Estimated by a model fitted to DFT

[ML-r2SCAN+rVV10] Fd-3m YRh2(100) on Pnna GeAsSe(001) (remark: this method failed a lab check: work of separation): interface separation energy = 1.7 J/m^2
[ML-r2SCAN+rVV10] Im-3m Mo(100) on F-43m BP(100) (remark: this method failed a lab check: work of separation): interface separation energy = 5 J/m^2
[ML-r2SCAN+rVV10] Fm-3m TaC(100) on P63mc GaN(10-10) (remark: this method failed a lab check: work of separation): interface separation energy = 1.8 J/m^2
[ML-r2SCAN+rVV10] film of HfRu (110) on Pt2Si (101): interface separation energy = 3.6 J/m^2
[ML-r2SCAN+rVV10] film of Mo3B2 (110) on LaNi2 (110): interface separation energy = 4 J/m^2
[ML-r2SCAN+rVV10] Ni (111) coating on Mg-terminated cubic perovskite-type KMgF3 (001) (remark: this method failed a lab check: a work of adhesion's change between two substrates): work of interfacial separation per unit area = 0.6 J/m^2
[ML-r2SCAN+rVV10] film of Rb2Se (110) on CuGaSe2 (110): interface separation energy = 0.7 J/m^2
[ML-r2SCAN+rVV10] Au (001) coating on Ti-terminated 211 MAX-type Ti2SC (0001) (remark: this method has passed no lab check, and failed one on pairs that react): work of interfacial separation per unit area = 4.4 J/m^2